Properties predicted by machine learning for materials that may not exist (not simulated directly)

[ML-r2SCAN meta-GGA] Ca2Mn3Be4Ru3N12 in P6/m: estimated band gap = 0.00 eV
[ML-r2SCAN+rVV10] Sr-terminated strontium hafnate (101)–copper(111) interface (remark: this method failed a lab check): work of separation = 1.01 J/m²
[ML-r2SCAN+rVV10] zinc telluride (100) (F-43m)/silver zinc tin sulfide (001) (I-42m) interface (remark: this method failed a lab check): work of separation = 1.00 J/m²
[ML-r2SCAN with HSE06 band edges] CaB2C6 in Amm2, Mn on Ca's site (remark: further charges may be stable): transition level above valence band (+1/0) = 0.11 eV
[ML-r2SCAN with HSE06's shift] amorphous Zr37Al25Ag23Co15 oxide (remark: a learned potential made the glass; this method failed a lab check): estimated Tauc gap = 4.09 eV
[ML-HSE06 hybrid DFT] C20H30N8O8(011) surface in P-1, from the bulk band edges: ionization potential = 6.28 eV
[ML-HSE06 hybrid DFT] BaSeO3 in P21/m, interstitial O (remark: further charges may be stable): transition level above valence band (0/-1) = 2.43 eV
[ML-HSE06 hybrid DFT] MnAuF6 in C2/c: estimated band gap = 2.06 eV
[ML-r2SCAN+rVV10 with HSE06 band edges] ruthenium(0001) (P63/mmc)/LaOS(111) (Cmce) (remark: this method failed a lab check): electron barrier = 1.81 eV
[ML-r2SCAN0] C8H8FNO2 in P21/c: energy of formation = -0.39 eV per atom
[ML-r2SCAN meta-GGA] WC2O7 in Cc: static permittivity = 9.4
[ML-r2SCAN+rVV10] C12H8N4O in C2/c: hole mass = 6.3 m_e
[ML-r2SCAN+rVV10] CsTbSrSe3 in Cmcm: hole mass = 0.95 m_e
[ML-r2SCAN+rVV10] a-Sn0.71Al0.29O1.86 (remark: a learned potential made the glass): formation energy = -2.10 eV/atom
[ML-r2SCAN meta-GGA] Zr4CuPt2Au in P-31m: plasma frequency = 3.34 eV
[ML-r2SCAN meta-GGA] Sc5TiC6 in C2/m, paired Sc-on-Ti and Ti-on-Sc antisites, charge: 0: energy to exchange two nearby atoms = -0.21 eV
[ML-r2SCAN meta-GGA] crystalline Zr3Zn/a-Al2O3 interface (remark: a learned potential made the glass): unrelaxed work of separation = 3.51 J/m²
[an ML model of a dielectric-dependent hybrid + spin-orbit coupling] Sr0.5Pb0.5Zr0.75Ti0.25O3/yttrium scandate heterostructure on a (001) KNbO3 substrate (remark: this method failed a lab check): hole barrier from the first layer into the second = 0.87 eV
[ML-r2SCAN meta-GGA] Y3Na3TeS8 in R-3m: mean electron mass = 0.57 electron masses
[ML-r2SCAN+rVV10 with HSE06 band edges] tantalum nitride (10-10) (P-62m)/lithium hydride (100) (Fm-3m) (remark: this method failed a lab check): electron barrier = 1.13 eV
[ML-r2SCAN+rVV10 with HSE06 band edges] monolayer arsenene on Ir(100) (remark: this method failed a lab check): electron barrier = 0.95 eV
[ML-r2SCAN meta-GGA] Ba3Pt7B2 in R-3m: estimated band gap = 0.00 eV
[ML-r2SCAN+rVV10] platinum manganese (101) (P4/mmm)/calcium dialuminate (11-1) (C2/c) interface (remark: this method failed a lab check): work of separation = 1.48 J/m²
[ML-r2SCAN meta-GGA] ZnSnS3 in R-3, neutral S vacancy, S-rich: defect formation energy = 1.90 eV